Surrogate-model predictions

ML-predicted r²SCAN+rVV10 predicts that an I4/mmm Pa(110)/Pm-3m BaNbO3(100) junction has a work per unit area to separate the interface into two free surfaces of 2.95 J/m2.
ML-predicted r²SCAN+rVV10 predicts that P63/mmc Ta3AlC2(0001) on R-3 SbI3(01-12) (remark: this method failed a lab check: work of separation) has a work per unit area to separate the interface into two free surfaces of 2.29 J/m2.
ML-predicted r²SCAN+rVV10 gives a C2/c Y2GeO5(10-1)/R-3m BaGeF6(11-20) junction a work per unit area to separate the interface into two free surfaces of 0.77 J/m2.
ML-predicted r²SCAN+rVV10 gives Fm-3m CoSi2(110) on Pm-3m LaPb3(100) a work per unit area to separate the interface into two free surfaces of 2.11 J/m2.
ML-predicted r²SCAN+rVV10 gives a P6/mmm SrAg5(10-10)/P2_1/c Bi2O3(010) junction (remark: this method failed a lab check: work of separation) a work per unit area to separate the interface into two free surfaces of 0.98 J/m2.
ML-predicted r²SCAN+rVV10 predicts that P4/mmm CoPt(100) on Pm-3m HfIr3(111) has a work per unit area to separate the interface into two free surfaces of 4.37 J/m2.
ML-predicted r²SCAN+rVV10 predicts that a Pm-3m ThRh3(111)/Pmmn Cu3Al(100) junction has a work per unit area to separate the interface into two free surfaces of 3.56 J/m2.
ML-predicted r²SCAN+rVV10 gives a P4/mbm RbAlF4(100)/P6_3mc ZnO(10-10) junction a work per unit area to separate the interface into two free surfaces of 0.83 J/m2.
ML-predicted r²SCAN+rVV10 predicts that Cmcm ScSi(010) on F-43m LiZnP(110) (remark: this method failed a lab check: work of separation) has a work per unit area to separate the interface into two free surfaces of 1.59 J/m2.
ML-predicted r²SCAN+rVV10 gives Pm-3m Ba3SnO(100) on Pm-3m LaSn3(100) a work per unit area to separate the interface into two free surfaces of 1.42 J/m2.
ML-predicted r²SCAN+rVV10 predicts that a Pm-3m TiRu(110)/P4_2/nmc Nb4O5(101) junction has a work per unit area to separate the interface into two free surfaces of 3.01 J/m2.
ML-predicted r²SCAN+rVV10 predicts that a P6/mmm HfB2(10-11)/I4/mmm TiH2(101) junction has a work per unit area to separate the interface into two free surfaces of 2.73 J/m2.